Estimates for ideal, clean interfaces

[ML-predicted r2SCAN+rVV10] I4/mcm Ta2Ni(211) on Pm-3m TiRu(100): work of separation = 5.2 J/m²
[ML-predicted r2SCAN+rVV10] Cmcm ZrGe2(021) on Fm-3m Au(110): work of separation = 2.23 J/m²
[ML-predicted r2SCAN+rVV10] cubic YSb(100) deposited on tetragonal SrNb₄O₆(001): work of separation = 1.54 J/m²
[ML-predicted r2SCAN+rVV10] trigonal TiSe₂(0001) deposited on tetragonal V₅Si₃(101): work of separation = 1.87 J/m²
[ML-predicted r2SCAN+rVV10] tetragonal TiAl(101) deposited on hexagonal MoP(10-10): work of separation = 3.44 J/m²
[ML-predicted r2SCAN+rVV10] Fm-3m K2SnCl6(100) on P21 HfZrO4(001) [ferroelectric hafnia (100)]: work of separation = 0.37 J/m²
[ML-predicted r2SCAN+rVV10] Pm-3m Ni3Si(111) on F-43m BAs(110) (remark: this method failed a lab check: work of separation): work of separation = 2.3 J/m²
[ML-predicted r2SCAN+rVV10] tetragonal NbP(001) deposited on cubic VTc(100): work of separation = 4.59 J/m²
[ML-predicted r2SCAN+rVV10] rhombohedral RbHoO₂(0001) deposited on tetragonal Bi₂O₂Se(101): work of separation = 0.41 J/m²
[ML-predicted r2SCAN+rVV10] Pm-3m FeNi3(111) on F-43m BN(100) (remark: this method failed a lab check: work of separation): work of separation = 2.8 J/m²
[ML-predicted r2SCAN+rVV10] cubic Co₂MnSi(110) deposited on tetragonal CuInS₂(110) (remark: this method failed a lab check: work of separation): work of separation = 1.78 J/m²
[ML-predicted r2SCAN+rVV10] hexagonal AlB₂(0001) deposited on rhombohedral Ga₂O₃(01-12) (remark: this method failed a lab check: work of separation): work of separation = 2.31 J/m²